Formula  Symmetry  Case  Functional  Remark  Electron affinity χ [eV]
calcium magnesium platinum oxide CaMg3Pt4O12  P-3, #147  (0001) slab, from the bulk band edges  ML-hybrid DFT (HSE06)  -  2.28
cesium potassium gadolinium selenide Cs2KGd3Se6  P21, #4  (100) slab, from the bulk band edges  ML-hybrid DFT (HSE06)  -  1.79
Rb2TeO4  C2/m, #12  (20-1) slab, from the bulk band edges  ML-DFT (r2SCAN)  -  2.65
BaBiO2Br  Cmcm  (010) surface, from the bulk band edges  ML-hybrid DFT (HSE06)  -  2.38
(NH4)2AgScF6  Fm-3m, #225  (110) slab, from the bulk band edges  ML-hybrid DFT (HSE06)  -  2.02
K2Mg(NH2)4  P-1, #2  (110) slab, from the bulk band edges  ML-DFT (r2SCAN)  -  0.86
calcium zirconium oxide Ca4Zr3O10  I4/mmm, #139  (001) slab, from the bulk band edges  ML-hybrid DFT (HSE06)  -  0.93
platinum hafnium tin sulfide Pt7Hf6SnS28  R-3, #148  (10-11) slab, from the bulk band edges  ML-r2SCAN+rVV10  -  5.09
copper magnesium oxide CuMgO2  R-3m, #166  (11-20) slab, from the bulk band edges  ML-DFT (r2SCAN)  -  3.71
Ag2AlBSe4  I-4  (102) surface, from the bulk band edges  ML-DFT (r2SCAN)  -  3.93
strontium aluminum arsenide Sr3AlAs3  Cmce, #64  (001) slab, from the bulk band edges  ML-hybrid DFT (HSE06)  -  2.13
Na2MnP2O7  P-1, #2  (100) slab, from the bulk band edges  ML-r2SCAN+U  -  0.77
GeAs4Se8  F-43m, #216  (311) slab, from the bulk band edges  ML-hybrid DFT (HSE06)  -  4.59
Ag2CuFeF7  Imma  (013) surface, from the bulk band edges  ML-hybrid DFT (HSE06)  -  4.82
silver indium sulfide AgInS2  R-3m, #166  (11-20) slab, from the bulk band edges  ML-hybrid DFT (HSE06)  -  5.01
potassium lithium vanadium oxide K2LiVO4  P212121, #19  (120) slab, from the bulk band edges  ML-DFT (r2SCAN)  -  1.11
CuAs2  P21/c  (100) surface, from the bulk band edges  ML-hybrid DFT (HSE06)  -  3.55
Ba2GeS4  Pnma, #62  (101) slab, from the bulk band edges  ML-r2SCAN+rVV10  -  2.50
ErH3  P63cm  (10-10) surface, from the bulk band edges  ML-hybrid DFT (HSE06)  4f levels left out  2.76
YBi2O4I  P4/mmm, #123  (001) slab, from the bulk band edges  ML-hybrid DFT (HSE06)  -  4.94
KH2AsO2  Pnma  (001) surface, from the bulk band edges  ML-hybrid DFT (HSE06)  -  0.65
lead iron tantalum oxide Pb4FeTaO8  Cmmm, #65  (131) slab, from the bulk band edges  ML-r2SCAN+U  -  3.27
C11H10Cl2AgIN2S2  P-1  (1-10) surface, from the bulk band edges  ML-hybrid DFT (HSE06)  -  2.80
potassium barium tin phosphide K4Ba2SnP4  Cc, #9  (22-3) slab, from the bulk band edges  ML-hybrid DFT (HSE06)  -  1.09
Ba2FeSbO6  Fm-3m, #225  (111) slab, from the bulk band edges  ML-r2SCAN+U  -  2.21
C2H6CdO6  P21/c, #14  (010) slab, from the bulk band edges  ML-r2SCAN+rVV10  -  1.99
Cu(AlOSe)2  P-1, #2  (001) slab, from the bulk band edges  ML-r2SCAN+rVV10  -  5.54
Sr2ErSbO6  P21/c, #14  (10-1) slab, from the bulk band edges  ML-DFT (r2SCAN)  4f levels left out  1.72
rubidium zinc arsenide RbZnAs  P63/mmc, #194  (11-24) slab, from the bulk band edges  ML-r2SCAN+rVV10  -  2.62
zinc indium gallium oxide Zn3InGaO6  R3m, #160  (0001) slab, from the bulk band edges  ML-DFT (r2SCAN)  -  4.79
Ba2YSb3Te8  P21/m, #11  (101) slab, from the bulk band edges  ML-hybrid DFT (HSE06)  -  3.86
aluminum niobium oxide Al3NbO7  P-1, #2  (110) slab, from the bulk band edges  ML-hybrid DFT (HSE06)  -  3.68